Estimates from a network trained on simulations for known or invented materials (not calculations)

BaRuIrGa₂ in P4/mmm, No. 123 by ML-r²SCAN => interband ε2 (1.25 eV) 12.4
Sc₄Co₃Al in P4/mmm, No. 123 by ML-r²SCAN => unscreened plasma energy of free electrons 3.73 eV
ZnBi₂Sb₂Pd₂ in R3̄m, No. 166 by ML-r²SCAN => density 9.2 g/cm³
TbIr4Zn2Ge in P4/mmm by ML-r²SCAN => width of hyperbolic range 0.000 eV